Within ML-r2SCAN+rVV10, P63/mmc Be(0001) on Pnnm OsAs2(101) (remark: this method failed a lab check) is found to have an ideal work of separation (W_sep) of 2.58 J/m². Within ML-r2SCAN+rVV10, I41/amd Mo2N(101) on Fd-3m C(110), fit 2 (remark: this method failed a lab check) is found to have an ideal work of separation (W_sep) of 5.16 J/m². BeSiN₂(010) on a Ca₂PI(0001) substrate was studied in ML-r2SCAN+rVV10 (remark: this method failed a lab check), where its ideal work of separation (W_sep) equals 0.17 J/m². Within ML-r2SCAN+rVV10, Mo(100) on a hexagonal BN(0001) substrate (remark: this method failed a lab check) is found to have an ideal work of separation (W_sep) of 0.84 J/m². P-3m1 CaMg2As2(10-11) on Im-3m Mo(110) was studied in ML-r2SCAN+rVV10 (remark: this method failed a lab check), where its ideal work of separation (W_sep) equals 1.76 J/m². Ti(0001) on a trigonal SiO₂(101̄1) substrate, lattice match 2 was studied in ML-r2SCAN+rVV10 (remark: this method failed a lab check), where its ideal work of separation (W_sep) equals 3.38 J/m². Within ML-r2SCAN+rVV10, FeAl₆(100) on an Ag₃PS₄(010) substrate (remark: this method failed a lab check) is found to have an ideal work of separation (W_sep) of 1.51 J/m². Within ML-r2SCAN+rVV10, MgH₂(101) on a PtTe(0001) substrate (remark: this method failed a lab check) is found to have an ideal work of separation (W_sep) of 0.40 J/m². R-3c GaF3(10-14) on I-42d ZnCN2(110) was studied in ML-r2SCAN+rVV10 (remark: this method failed a lab check), where its ideal work of separation (W_sep) equals 0.96 J/m². PdS₂(001) on a Li₃As(0001) substrate was studied in ML-r2SCAN+rVV10 (remark: this method failed a lab check), where its ideal work of separation (W_sep) equals 0.61 J/m². Within ML-r2SCAN+rVV10, hexagonal CdS(101̄0) on a MoSi₂(110) substrate (remark: this method failed a lab check) is found to have an ideal work of separation (W_sep) of 1.16 J/m². Pm-3m HoMg(100) on P63/mmc MoTe2(0001) was studied in ML-r2SCAN+rVV10 (remark: this method failed a lab check), where its ideal work of separation (W_sep) equals 1.31 J/m². Within ML-r2SCAN+rVV10, Fm-3m InTe(111) on P-3m1 SrMg2As2(0001) (remark: this method failed a lab check) is found to have an ideal work of separation (W_sep) of 0.73 J/m². MoSe₂(0001) on an Ag₃PO₄(100) substrate was studied in ML-r2SCAN+rVV10 (remark: this method failed a lab check), where its ideal work of separation (W_sep) equals 0.54 J/m². Within ML-r2SCAN+rVV10, MgO(100) on a TiIr₃(100) substrate (remark: this method failed a lab check) is found to have an ideal work of separation (W_sep) of 1.44 J/m². BiO₂(111) on a RbErO₂(101̄4) substrate was studied in ML-r2SCAN+rVV10 (remark: this method failed a lab check), where its ideal work of separation (W_sep) equals 1.06 J/m².